Estimates for ideal, clean interfaces

Formula, Method, Remark, Work of separation [J m⁻²]
La(111) on Ti-ended Ti5Si3(10−11) (Mn5Si3 structure), surrogate r2SCAN+rVV10, "this method has passed no lab check, and failed one on pairs that react", 2.6
Fe(110) on LiAlO2(100) (γ-LiAlO2 structure), surrogate r2SCAN+rVV10, this method failed a lab check: a work of adhesion's change between two substrates, 0.94
RuO2(110)/NdOCl(001) junction, surrogate r2SCAN+rVV10, this method failed a lab check: work of separation, 0.79
Ag3Sn(001)/BeO2H2(001) junction, surrogate r2SCAN+rVV10, this method failed a lab check: work of separation, 0.34
Ta2AlC(0001)/Ru(10-10) junction, surrogate r2SCAN+rVV10, -, 6.4
Ti5Si4(001)/Tl2PtCl6(100) junction, surrogate r2SCAN+rVV10, this method failed a lab check: work of separation, 1.87
HfGeTe4(010)/ZnGeAs2(110) junction, surrogate r2SCAN+rVV10, -, 0.32
SiSe2(110)/BeSe(110) junction, surrogate r2SCAN+rVV10, -, 0.22